Estimates for ideal, clean interfaces

[surrogate r²SCAN+rVV10] film of rhombohedral Ti8C5(0001) on tetragonal Sn(101): work of separation (WoS) = 3.23 J m⁻²
[surrogate r²SCAN+rVV10] film of AlB2-type YSi2(10-10) on monoclinic Al2O3(100) (remark: this method failed a lab check: work of separation): work of separation (WoS) = 0.42 J m⁻²
[surrogate r²SCAN+rVV10] Cu3Au(111)/TaC(001) (remark: this method has passed no lab check, and failed one on pairs that react): interfacial cleavage energy = 2.21 J m⁻²
[surrogate r²SCAN+rVV10] Pnma PtSi(100) on P4/mmm NbRu(101): work of separation (WoS) = 3.95 J m⁻²
[surrogate r²SCAN+rVV10] film of cubic Ca(111) on tetragonal BiOCl(001) (remark: this method failed a lab check: work of separation): work of separation (WoS) = 0.78 J m⁻²
[surrogate r²SCAN+rVV10] film of cubic Ir(111) on β-W(111): work of separation (WoS) = 6.41 J m⁻²
[surrogate r²SCAN+rVV10] film of cubic LaPb3(111) on hexagonal PdTe(0001): work of separation (WoS) = 1.85 J m⁻²
[surrogate r²SCAN+rVV10] film of CaCu5-type YCo5(0001) on cubic LaNi2(111): work of separation (WoS) = 3.69 J m⁻²
[surrogate r²SCAN+rVV10] Fm-3m Au(111) on I4/m Ti5Se4(110): work of separation (WoS) = 1.34 J m⁻²
[surrogate r²SCAN+rVV10] film of cubic TiRu(110) on hexagonal Cr2AlC(0001): work of separation (WoS) = 5.5 J m⁻²
[surrogate r²SCAN+rVV10] film of monoclinic TaSb2(20-1) on tetragonal NbP(001): work of separation (WoS) = 2.89 J m⁻²
[surrogate r²SCAN+rVV10] film of cubic TiC(100) on cubic TiPtSn(110) (remark: this method failed a lab check: work of separation): work of separation (WoS) = 2.31 J m⁻²
[surrogate r²SCAN+rVV10] Im-3m Mo(110) on Pnma Pt2Ge3(001): work of separation (WoS) = 3.61 J m⁻²
[surrogate r²SCAN+rVV10] Zn(0001)/zinc blende-structured SiC(110) (remark: this method failed its lab check): interfacial cleavage energy = 1.94 J m⁻²
[surrogate r²SCAN+rVV10] film of rock-salt KI(100) on tetragonal CaO2(001): work of separation (WoS) = 0.26 J m⁻²
[surrogate r²SCAN+rVV10] film of hexagonal Hf5Si3(10-10) on mullite-type Bi2Al4O9(100) (remark: this method failed a lab check: work of separation): work of separation (WoS) = 2.23 J m⁻²
[surrogate r²SCAN+rVV10] film of orthorhombic Mo2C(101) on MAX-phase Ti2GaN(0001): work of separation (WoS) = 4.88 J m⁻²
[surrogate r²SCAN+rVV10] I4/mmm TiH2(101) on P-3m1 Ta2C(0001): work of separation (WoS) = 4.45 J m⁻²
[surrogate r²SCAN+rVV10] film of cubic AuZn(111) on hexagonal YGa2(10-11): work of separation (WoS) = 2.37 J m⁻²
[surrogate r²SCAN+rVV10] film of C15 NdMg2(110) on cubic LiZn(110): work of separation (WoS) = 1.77 J m⁻²
[surrogate r²SCAN+rVV10] Cd(0001)/NaTaO3(001) (remark: this method failed a lab check: a work of adhesion's change between two substrates): interfacial cleavage energy = 0.45 J m⁻²
[surrogate r²SCAN+rVV10] film of trigonal CaMg2N2(0001) on α-SrBr2(100): work of separation (WoS) = 0.49 J m⁻²
[surrogate r²SCAN+rVV10] I-42d AgGaSe2(101) on F-43m LiAlSi(110): work of separation (WoS) = 1.03 J m⁻²
[surrogate r²SCAN+rVV10] film of cubic LaZn(110) on cubic Fe4N(100): work of separation (WoS) = 2.78 J m⁻²